# Estimates from a network trained on simulations for possibly hypothetical materials (not simulated directly)

When amorphous 64.8Al2O3–20.4B2O3–14.8CaO (mol%) is calculated with ML-r²SCAN (remark: a learned potential made the glass), the zero-frequency dielectric constant is 7.7. We ran ML-r²SCAN on amorphous 74.2HfO2–21.4Ta2O5–4.4Nb2O5 (mol%) (remark: a learned potential made the glass) and found that its zero-frequency dielectric constant is 19.0. We ran ML-r²SCAN on amorphous La35Te30Zr19Hf16 oxide (remark: a learned potential made the glass) and found that its zero-frequency dielectric constant is 19.6. When amorphous Si77Ge14Zr9 oxide is calculated with ML-r²SCAN (remark: a learned potential made the glass), the zero-frequency dielectric constant is 4.64. When amorphous Al94S6 oxynitride with 26% N is calculated with ML-r²SCAN (remark: a learned potential made the glass), the zero-frequency dielectric constant is 9.0. When amorphous Si73B27 oxynitride with 95% N is calculated with ML-r²SCAN (remark: a learned potential made the glass), the zero-frequency dielectric constant is 7.9. When amorphous 80.6WO3–14.7HfO2–4.7Nb2O5 (mol%) is calculated with ML-r²SCAN (remark: a learned potential made the glass), the zero-frequency dielectric constant is 11.3. We ran ML-r²SCAN on a-In27Sb10Se63 (remark: a learned potential made the glass) and found that its zero-frequency dielectric constant is 22.1. When amorphous 79.5SiO2–13.3Al2O3–7.2B2O3 (mol%) is calculated with ML-r²SCAN (remark: a learned potential made the glass), the zero-frequency dielectric constant is 4.27. When amorphous 31.5P2O5–38.9SnO2–26.8HfO2–2.7In2O3 (mol%) is calculated with ML-r²SCAN (remark: a learned potential made the glass), the zero-frequency dielectric constant is 8.9. We ran ML-r²SCAN on amorphous La62Te20Zr18 oxide (remark: a learned potential made the glass) and found that its zero-frequency dielectric constant is 22.1. We ran ML-r²SCAN on amorphous 55.7SnO2–30.7ZnO–8Al2O3–5.7Ga2O3 (mol%) (remark: a learned potential made the glass) and found that its zero-frequency dielectric constant is 13.5. When amorphous 47.1Li2O–52.9CaO (mol%) is calculated with ML-r²SCAN (remark: a learned potential made the glass), the zero-frequency dielectric constant is 11.0. We ran ML-r²SCAN on amorphous Si73Co27 oxide (remark: a learned potential made the glass) and found that its zero-frequency dielectric constant is 4.94. When a-Hf0.76Lu0.24O1.187N0.462 is calculated with ML-r²SCAN (remark: a learned potential made the glass), the zero-frequency dielectric constant is 21.3. When amorphous 39.7HfO2–17.9Al2O3–32.1ZrO2–10.3Y2O3 (mol%) is calculated with ML-r²SCAN (remark: a learned potential made the glass), the zero-frequency dielectric constant is 17.7.